ML-r2SCAN and HSE06 gives monoclinic CaLa4MgPo2O12 (space group P21/c, no. 14) a total (electronic + ionic) dielectric constant of 31.0.
ML-r2SCAN+rVV10 predicts that a neutral missing tellurium atom (v_Te) in cubic Cd2Hg2TeS3 (space group P213, no. 198) (under tellurium-rich conditions) has a ΔEf of 1.50 eV.